None of the values below was calculated or measured; each is a machine-learned estimate of what the named method would yield. Some random noise has been added.

As for the Mg_Si substitutional defect at the interface between amorphous SnO2 and Si(001) (remark: an idealized interface; a learned potential made the glass), the interface segregation energy with surrogate r2SCAN comes out at about -3.6 eV.
The entry for the amorphous Ta0.6Si0.4O2.3/Si(001) interface with an interstitial Cr atom (remark: an idealized interface; a learned potential made the glass) records the surrogate r2SCAN segregation energy as -0.04 eV.
The surrogate r2SCAN+rVV10 data give the relaxed interfacial work of separation for the interface between NiAl(110) and CoSi2(111) (fluorite structure) containing O at 8.2 atoms per nm² (remark: this method has passed no lab check, and failed one on pairs that react) as 1.72 J/m2.
With exchange and correlation described by surrogate r2SCAN, the best-site segregation energy (interface minus semiconductor interior) for WGe2 on Si(111) with Sb at a site normally held by Si at the interface (remark: an idealized interface) is -0.54 eV.
Note that the surrogate HSE06 neutral binding energy (referenced to the two isolated neutral defects, positive if pairing is favoured) for substitutional Se on the C site and a single Nb interstitial in adjacent positions in the 3C-SiC lattice is about -0.43 eV.
With the surrogate HSE06 functional, the binding energy (separated minus paired, all defects neutral) for the Cr_Zn substitutional defect as a nearest neighbour of the Te monovacancy in ZnTe works out to 0.5 eV.
Modelling the Ti_i defect at the interface that SiGe(001) forms with CoSi2 (remark: an idealized interface) with surrogate r2SCAN, one finds that the best-site segregation energy is -3.5 eV.
This section concerns a single P2C2V defect in Si, whose total neutral-cluster binding energy in surrogate HSE06 is about 4.8 eV.
Within the surrogate HSE06 approximation, the pair dissociation energy (energy needed to split the neutral pair into isolated neutral defects) for a defect pair in silicon with Be at a site normally held by Si next to a substitutional Al atom takes the value 0.4 eV.
Based on surrogate r2SCAN, the relaxed interfacial work of separation for Bi(0001) deposited over F at a coverage of 1.25 ML on bixbyite-type Sc2O3(110) (remark: not checked against measurements) is estimated at 0.8 J/m2.
The entry for Mo8P5 on Si(111) with a substitutional S atom at the interface (remark: an idealized interface) records the surrogate r2SCAN segregation energy (best interface site versus semiconductor bulk, negative values favour pile-up) as -3.2 eV.
According to surrogate HSE06, the neutral-pair binding energy for an extra W atom between lattice sites paired with Se occupying one O site at nearest-neighbour distance in bixbyite In2O3 equals 0.1 eV.
Next is one In atom in place of a host Ga atom immediately neighbouring Na at an interstitial site in GaSb, where surrogate HSE06 puts the neutral complex binding energy at 1.0 eV.
For Sb(0001) on TaN-ended ε-Fe2N-type Ta2N(-12-11) with H at an areal density of 12.7 nm^-2 trapped beneath the film (remark: not checked against measurements), we find the surrogate r2SCAN relaxed adhesion energy (work per area to split the interface, minimized over which surface keeps the impurity) to be about 0.4 J/m².
The surrogate r2SCAN result for the work of separation (relaxed, with the impurity staying on whichever surface gives the lower energy) of litharge-type PbO(001) coated with Ru(0001), with an amount of N equivalent to 0.40 ML at the boundary (remark: not checked against measurements) is 0.5 J/m².
Entry for an overlayer of Pt(111) on Ga-ended 211 MAX-type Ti2GaC(0001) with 14.1 atoms/nm² of Mn at the buried interface (remark: this method has passed no lab check, and failed one on pairs that react): surrogate r2SCAN+rVV10 separation energy per unit area (after relaxation, impurity kept on the side that minimizes the energy) = about 4.6 J/m2.
Next is the first-neighbour pair formed by a single Mn atom replacing Ge and one Mn atom in an interstitial position in SiGe, ordered as zinc blende (the real alloy is random), where surrogate HSE06 puts the defect binding energy (pair and separate parts all uncharged, positive means bound) at 2.2 eV.
